Within ML-r²SCAN+rVV10 shifted to the HSE06 gap, barium silver aluminum selenide (Ba3Ag3AlSe6) (Cmc21) is found to have a direct absorption onset at α = 10 μm⁻¹ of 3.4 eV.

Within ML-r²SCAN+rVV10 shifted to the HSE06 gap, C17H19ClAs2O (P-1) is found to have a direct absorption onset at α = 10 μm⁻¹ of 4.5 eV.

Within ML-r²SCAN shifted to the HSE06 gap, Na6ZrO5 (I4mm) is found to have a direct absorption onset at α = 10 μm⁻¹ of 5.4 eV.

potassium lithium iridium fluoride (K2LiIrF6) (P-1) was studied in ML-r²SCAN shifted to the HSE06 gap, where its direct absorption onset at α = 10 μm⁻¹ equals 7.9 eV.

Within ML-r²SCAN+rVV10 shifted to the HSE06 gap, Cd5Cu2As2Se7S4 (P63/m) is found to have a direct absorption onset at α = 10 μm⁻¹ of 2.2 eV.

Al2O2F3 (Cc) was studied in ML-r²SCAN+U shifted to the HSE06 gap, where its direct absorption onset at α = 10 μm⁻¹ equals 7.5 eV.

CsMgCa3As2P (Pmm2) was studied in ML-r²SCAN shifted to the HSE06 gap, where its direct absorption onset at α = 10 μm⁻¹ equals 2.9 eV.

Sc6CrO12 (P213) was studied in ML-r²SCAN shifted to the HSE06 gap, where its direct absorption onset at α = 10 μm⁻¹ equals 2.4 eV.

Within ML-r²SCAN+U shifted to the HSE06 gap, magnesium molybdenum oxide (Mg4Mo2O9) (C2/c) is found to have a direct absorption onset at α = 10 μm⁻¹ of 2.7 eV.

CuCoSiS4 (Imma) was studied in ML-r²SCAN shifted to the HSE06 gap, where its direct absorption onset at α = 10 μm⁻¹ equals 2.0 eV.

Y3Ag9Te11As4S4 (Cm) was studied in ML-r²SCAN shifted to the HSE06 gap, where its direct absorption onset at α = 10 μm⁻¹ equals 1.6 eV.

Na5NpPa3Tl15Se20 (P4/n) was studied in ML-r²SCAN+rVV10 shifted to the HSE06 gap, where its direct absorption onset at α = 10 μm⁻¹ equals 2.5 eV.

Within ML-r²SCAN shifted to the HSE06 gap, Ca2HfSiO6 (P21/c) is found to have a direct absorption onset at α = 10 μm⁻¹ of 7.0 eV.

Within ML-r²SCAN+U shifted to the HSE06 gap, Rb5NiMo3AsF24 (C2) is found to have a direct absorption onset at α = 10 μm⁻¹ of 5.5 eV.

Li4Mg3F10 (Cmce) was studied in ML-r²SCAN shifted to the HSE06 gap, where its direct absorption onset at α = 10 μm⁻¹ equals 10.4 eV.

Within ML-r²SCAN+U shifted to the HSE06 gap, Zn2CrHfO6 (P1) is found to have a direct absorption onset at α = 10 μm⁻¹ of 2.5 eV.